Crystal; Space group; Functional; Remark; Result
(ZnO)0.76(GeO2)0.24 glass; -; ML-r²SCAN; a learned potential made the glass; formation energy -1.9 eV/atom
Gd2MgRh4In; Amm2, no. 38; ML-r²SCAN; -; shear modulus 38 GPa